| Compound | Space group | System | Functional | Migration barrier [eV] |
|---|---|---|---|---|
| LaYC | P3m1, No. 156 | C vacancy hopping, path: the easiest | ML-r2SCAN on a learned potential's paths | 1.8 |
| SZn3N4 | Cm, No. 8 | migration of the Zn interstitial, ion charge: 3, path: the easiest | ML-HSE06 on a learned potential's paths | 0.3 |
| Sr2Sn | Fm-3m, No. 225 | migration of the Sr interstitial, ion charge: 2, path: the easiest | ML-HSE06 on a learned potential's paths | 0.6 |
| Ra6PdO8 | Fm-3m | Ra migration by the vacancy mechanism, charge: 2, path: the easiest | ML-HSE06 on a learned potential's paths | 1.1 |
| Li3Bi2PuS6 | C2/m, No. 12 | Li vacancy hopping, ion charge: 1, path: the easiest | ML-r2SCAN on a learned potential's paths | 0.6 |
| RbIn5S6 | P21/m | S migration by the interstitial mechanism, path: the easiest | ML-r2SCAN+rVV10 on a learned potential's paths | 1.2 |
| Ag2MgScF7 | Imm2 | Ag migration by the vacancy mechanism, charge: 1, path: the easiest | ML-r2SCAN+U on a learned potential's paths | 0.2 |
| HfTa11Si24 | C2, No. 5 | Hf vacancy hopping, path: the easiest | ML-r2SCAN on a learned potential's paths | 3.9 |
| MgInPSe | R3m | Mg migration by the vacancy mechanism, charge: 2, path: the easiest | ML-r2SCAN+rVV10 on a learned potential's paths | 1.1 |
| Lu2Si2O7 | P41212 | Lu migration by the vacancy mechanism, charge: 3, path: the easiest | ML-HSE06 on a learned potential's paths | 2.3 |
| ZnSe | F-43m, No. 216 | Se vacancy hopping, path: the easiest | ML-r2SCAN+rVV10 on a learned potential's paths | 1.6 |
| BaNi2P2 | I4/mmm, No. 139 | migration of the Ba interstitial, path: the easiest | ML-r2SCAN on a learned potential's paths | 0.6 |